None of the values below was calculated or measured; each is a machine-learned estimate of what the named method would yield. Some random noise has been added.

If you need the work of separation (relaxed separated slabs minus the joined interface, per unit area, with the impurity on its preferred side) for TiN(001) deposited over O at an areal density of 4.2 nm^-2 on Ti-ended aluminium diboride-type TiB2(0001) (remark: not checked against measurements), ML-predicted r2SCAN gives about 1.24 J/m².
The ML-predicted r2SCAN+rVV10 prediction for the relaxed separation energy per unit area of Ir(001) on Li2SiO3(100) (lithium metasilicate structure) with N at an areal density of 6.0 nm^-2 between them (remark: this method failed a lab check: a work of adhesion's change between two substrates) is about 0.5 J/m2.
Within ML-predicted r2SCAN, the work of separation (relaxed, with the impurity staying on whichever surface gives the lower energy) for the Al(001)/TiSi2(111) (C54 structure) boundary decorated with 0.88 ML of P (remark: not checked against measurements) comes to 1.1 J/m².
For an interface holding O at a dose of 1.3e15 cm^-2 between CuPd(110) and β-YF3-type YF3(001) (remark: this method failed a lab check: a work of adhesion's change between two substrates), the ML-predicted r2SCAN+rVV10 relaxed adhesion energy (work per area to split the interface, minimized over which surface keeps the impurity) is 0.8 J/m².
For the relaxed work of separation (impurity left on the energetically preferred surface) of Ir(001) on rock salt-type NaF(001) with 5.3 atoms of C per square nanometre between them (remark: this method failed a lab check: a work of adhesion's change between two substrates), ML-predicted r2SCAN+rVV10 yields 0.3 J/m2.
For the interfacial work of separation for a film of Zn(0001) on CrB-type NbB(111) with 10.9 atoms of C per square nanometre at the interface (remark: this method has passed no lab check, and failed one on pairs that react), the ML-predicted r2SCAN+rVV10 value is 0.8 J/m2.
We report the ML-predicted r2SCAN+rVV10 impurity-modified work of separation for a film of Mg(0001) on ζ-Fe2N-type Mo2C(111) with 2.0e14 atoms/cm² of H at the interface (remark: this method has passed no lab check, and failed one on pairs that react) as about 2.7 J/m2.
For a system consisting of an interface holding 5.8 Al atoms per square nanometre between TiN(001) and C49-type TiSi2(111) (remark: this method has passed no lab check, and failed one on pairs that react), the ML-predicted r2SCAN+rVV10 work of separation (relaxed, with the impurity staying on whichever surface gives the lower energy) is about 1.8 J/m2.
For an interface holding an amount of N equivalent to 0.29 ML between Mo(110) and baddeleyite-type HfO2(111) (remark: this method failed a lab check: a work of adhesion's change between two substrates), the ML-predicted r2SCAN+rVV10 relaxed interfacial work of separation is about 1.7 J/m².
For the interfacial work of separation for TiAl(101) on rutile-type IrO2(100) with 12.7 atoms of Mg per square nanometre where the two meet (remark: not checked against measurements), the ML-predicted r2SCAN value is 2.86 J/m2.
Checked the ML-predicted r2SCAN+rVV10 relaxed film-substrate work of separation for the Hf(0001)/Pd2Si(11-21) (Fe2P structure) interface with C at a dose of 4.7e14 cm^-2 (remark: this method has passed no lab check, and failed one on pairs that react) and got 2.8 J/m².
Property: impurity-modified work of separation; system: NiSi(210) (MnP structure) covered first with 4.3e14 atoms/cm² of C and then with Bi(0001) (remark: this method has passed no lab check, and failed one on pairs that react); ML-predicted r2SCAN+rVV10 value: about 0.8 J/m².
Next is Al(001) bonded to β-gallia-type Ga2O3(010) with Mg at a dose of 1.2e15 cm^-2 in between (remark: not checked against measurements), where ML-predicted r2SCAN puts the separation energy per unit area (after relaxation, impurity kept on the side that minimizes the energy) at 1.3 J/m².
Q: What is the ML-predicted r2SCAN+rVV10 interfacial work of separation (both surfaces relaxed, impurity retained by the one that binds it more strongly) for an interface holding H at 0.14 monolayer coverage between Os(0001) and ZrO2(101) (tetragonal zirconia structure) (remark: this method failed a lab check: a work of adhesion's change between two substrates)? A: about 1.1 J/m2.
We consider a film of In(101) on BaWO4(001) (scheelite structure) with 1.1e15 atoms/cm² of S at the interface (remark: not checked against measurements), for which the ML-predicted r2SCAN relaxed separation work (lower of the values for leaving the impurity on the film or on the substrate) is about 0.2 J/m².
